We used a machine-learned model to estimate what the named method would give for every value below; these are not calculations or measurements. Some random noise has been added.

Turning to an extra W atom between lattice sites placed at the AuCu-on-Si(001) interface (remark: an idealized interface), the estimated r2SCAN minimum segregation energy (interface minus semiconductor interior, at the most favourable site) amounts to -1.80 eV.
The interfacial segregation energy obtained with estimated r2SCAN for the Al (fcc)/Si(110) interface with an interstitial C atom (remark: an idealized interface) is about -2.1 eV.
If you need the pair binding energy (neutral charge states, negative if unbound) for substitutional Mg on the Al site as a nearest neighbour of C occupying one O site in Al2O3 (C2/m), estimated HSE06 gives about 0.40 eV.
Q: What is the estimated HSE06 complex binding energy (sum of the two neutral formation energies minus that of the neutral pair) for silicon with a substitutional Na atom sitting right next to a single Bi atom replacing Si? A: about 2.4 eV.
Note on a single F atom replacing N in the first coordination shell of Zr occupying one B site in bulk hexagonal BN: pair dissociation energy (energy needed to split the neutral pair into isolated neutral defects) with estimated HSE06 is 4.2 eV.
For a pair of adjacent defects in SiGe, ordered as zinc blende (the real alloy is random) comprising the Ba-on-Ge substitution and one Nb atom in an interstitial position, estimated HSE06 gives the pair binding strength (energy by which the neutral pair lies below its separate neutral constituents) as about 2.4 eV.
